Estimated by a model fitted to DFT

{"formula": "Cu2O", "sg": "Pn-3m", "case": "F on O's site next to Fe on Cu's site", "xc": "estimated DFT-HSE06", "binding energy (positive if they attract) (between neutral defects) [eV]": 1.17}
{"formula": "zincblende gallium arsenide", "sg": "No. 216", "case": "silicon-strontium pair (SiAs–SrGa)", "xc": "ML-predicted DFT-HSE06", "binding energy (positive if they attract) (between neutral defects) [eV]": 0.67}
{"formula": "monoclinic InGaZnO4 (IGZO)", "sg": "No. 10", "case": "fluorine-zirconium pair (FO–ZrZn), an ordered alloy", "xc": "ML-predicted DFT-HSE06", "binding energy (positive if they attract) (F_O(+1) + Zr_Zn(+2) → F_O–Zr_Zn(+3)) [eV]": -0.69}
{"formula": "cubic yttrium oxide", "case": "molybdenum-tungsten pair (MoY–WY)", "xc": "ML-DFT-HSE06", "binding energy (positive if they attract) (Mo_Y(+2) + W_Y(+2) → Mo_Y–W_Y(+4)) [eV]": -0.44}
{"formula": "wurtzite GaN", "sg": "P63mc", "case": "Ti on Ga's site next to interstitial K", "xc": "estimated DFT-HSE06", "binding energy (positive if they attract) (Fermi level at the conduction band's bottom) [eV]": 0.21}
{"formula": "monoclinic hafnium oxide", "case": "arsenic-barium pair (AsHf–BaHf)", "xc": "estimated DFT-HSE06", "binding energy (positive if they attract) (As_Hf(+1) + Ba_Hf(-2) → As_Hf–Ba_Hf(-1)) [eV]": 1.37}
{"formula": "zincite (zinc oxide)", "case": "vacancy-cobalt pair (v_Zn–Co_i)", "xc": "ML-estimated DFT-HSE06", "binding energy (positive if they attract) (v_Zn(-1) + Co_i(+2) → v_Zn–Co_i(+1)) [eV]": 3.88}
{"formula": "HfZrO4", "sg": "Pc", "case": "Ti on Zr's site next to Y on Zr's site, an ordered alloy", "xc": "ML-estimated DFT-HSE06", "binding energy (positive if they attract) (Ti_Zr(-2) + Y_Zr(-1) → Ti_Zr–Y_Zr(-3)) [eV]": -0.28}